amorphous Al90B10 oxynitride with 22% N by ML-r2SCAN with HSE06's shift (remark: a learned potential made the glass; this method failed a lab check) -> predicted Tauc gap energy ET 5.0 eV